Estimates for ideal, clean interfaces

{"formula": "Pmmn RuB2(110)/Pnma Sr2Sn(001) junction", "xc": "ML-r2SCAN+rVV10", "remark": "this method failed a lab check: work of separation", "work of separation per unit area [J m⁻²]": 1.86}
{"formula": "Pbam Ru5Si3(110) on Pm-3m KMgH3(110)", "xc": "ML-r2SCAN+rVV10", "remark": "this method failed a lab check: work of separation", "work of separation per unit area [J m⁻²]": 2.24}